Properties predicted by machine learning for materials that may not exist (not first-principles results)

NaCuCdS2 [P3m1], at 300 K; ML-DFT-r2SCAN; monoisotopic lattice thermal conductivity: 1.21 W/(m K)
SbO(AsO4) [P212121]; ML-DFT-r2SCAN; κ$_L$ (avg., isotopically pure, 300 K, r2SCAN-BTE): 6.1 W/(m K)